Surrogate-model predictions

According to surrogate HSE06, a magnesium atom occupying a hafnium site next to an O_i interstitial in monoclinic HfO2 [P21/c] has a reaction energy gain for Mg_Hf(-2) + O_i(0) → Mg_Hf–O_i(-2) of 0.6 eV. According to ML-estimated HSE06, aluminum on the carbon site paired with a copper atom at an interstitial site in 4H-SiC [P63mc] has a binding energy (positive if they attract) (Fermi level at mid-gap) of 1.1 eV. According to ML-predicted HSE06, a vacancy left by a missing O atom with Fe at a site normally held by Al as its nearest neighbour in α-Al2O3 has a binding energy (positive if they attract) (Fermi level at mid-gap) of 1.69 eV.